| compound | method | remark | result |
|---|---|---|---|
| Rh₃Mg electrode on a-HfO₂, interfacial oxygen 4.5 nm⁻² | ML-r²SCAN | a learned potential made the glass | unrelaxed work of adhesion 3.4 J/m² |
| gallium telluride monolayer/tantalum(110) | ML-r2SCAN+rVV10 with HSE06 band edges | this method failed a lab check | n-type Schottky barrier 0.7 eV |
| Mg₃Zr electrode on a-Al₂O₃ | ML-r²SCAN | a learned potential made the glass | unrelaxed work of adhesion 1.6 J/m² |
| amorphous (HfO₂)₀.₉₀₁(P₂O₅)₀.₀₉₉ | ML-r²SCAN | a learned potential made the glass | low-frequency dielectric constant 15 |